# A fitted model's guesses for real and hypothetical materials (not simulated directly)

With ML-r2SCAN with HSE06's shift, we obtain for amorphous Ge₀.₃₉Se₀.₂₈In₀.₂₂Sb₀.₁₁ (remark: a learned potential made the glass; this method failed a lab check) a predicted Tauc bandgap E_g of 0.30 eV.

Calculations on amorphous Se₀.₈₅Ag₀.₁₁S₀.₀₄ with ML-r2SCAN with HSE06's shift (remark: a learned potential made the glass; this method failed a lab check) yield a predicted Tauc bandgap E_g of 0.95 eV.

Calculations on amorphous Ta₀.₅₅Hf₀.₄₅O₂.₂₇ with ML-r2SCAN with HSE06's shift (remark: a learned potential made the glass; this method failed a lab check) yield a predicted Tauc bandgap E_g of 4.80 eV.

With ML-r2SCAN with HSE06's shift, we obtain for amorphous B45Sc38Mg17 oxide (remark: a learned potential made the glass; this method failed a lab check) a predicted Tauc bandgap E_g of 6.00 eV.

Calculations on amorphous silicon tantalum oxynitride (Ta/(Si+Ta) = 0.22, N/(N+O) = 0.14) with ML-r2SCAN with HSE06's shift (remark: a learned potential made the glass; this method failed a lab check) yield a predicted Tauc bandgap E_g of 4.36 eV.

With ML-r2SCAN with HSE06's shift, we obtain for amorphous Ti₀.₇₇Si₀.₁₈Ge₀.₀₅Ox (remark: a learned potential made the glass; this method failed a lab check) a predicted Tauc bandgap E_g of 4.16 eV.

With ML-r2SCAN with HSE06's shift, we obtain for amorphous silicon sodium oxynitride (Na/(Si+Na) = 0.36, N/(N+O) = 0.39) (remark: a learned potential made the glass; this method failed a lab check) a predicted Tauc bandgap E_g of 4.95 eV.

Calculations on amorphous Si₀.₈₄Al₀.₀₉W₀.₀₇O₂.₀₂ with ML-r2SCAN with HSE06's shift (remark: a learned potential made the glass; this method failed a lab check) yield a predicted Tauc bandgap E_g of 5.17 eV.

Calculations on amorphous Sr₀.₄₈Pb₀.₄Al₀.₁₂O₁.₀₆ with ML-r2SCAN with HSE06's shift (remark: a learned potential made the glass; this method failed a lab check) yield a predicted Tauc bandgap E_g of 2.77 eV.

With ML-r2SCAN with HSE06's shift, we obtain for amorphous Sb11In9Te80 (remark: a learned potential made the glass; this method failed a lab check) a predicted Tauc bandgap E_g of 0.58 eV.

With ML-r2SCAN with HSE06's shift, we obtain for amorphous Sc₀.₈₂Al₀.₁₈Ox (remark: a learned potential made the glass; this method failed a lab check) a predicted Tauc bandgap E_g of 5.50 eV.

With ML-r2SCAN with HSE06's shift, we obtain for amorphous Ta₀.₅₅Zn₀.₃₉Ga₀.₀₆O₁.₈₅ (remark: a learned potential made the glass; this method failed a lab check) a predicted Tauc bandgap E_g of 4.69 eV.